Estimates, from a fitted model

Columns: ML-estimated energy gap [electron volts]; ML-estimated bulk modulus [GPa]; ML-estimated thermal conductivity λ [W/(m K)]; ML-estimated volume per atom [Å³]
BiPrSSeO: 0.55 66 1.21 23.0
AsPNi<sub>0.05</sub>Pd<sub>0.95</sub>: 0.48 123 8.3 17.45
SiTe<sub>2</sub>Se<sub>6</sub>: 1.4 19.2 0.77 28.4
Ta<sub>3</sub>Zr<sub>3</sub>Nd<sub>5</sub>N<sub>14</sub>: 1.5 172 3.68 13.77
K<sub>2</sub>TiBr<sub>6</sub> (potassium hexabromotitanate(IV)): 1.8 14.8 0.61 31.2
V<sub>4</sub>SnS<sub>8</sub>: 0.24 77 2.03 18.09
AlCr<sub>4</sub>AsS<sub>9</sub>: 1.1 71 1.71 18.19
Li<sub>0.93</sub>GaCu<sub>0.07</sub>O<sub>2</sub>: 3.2 99 7.7 10.70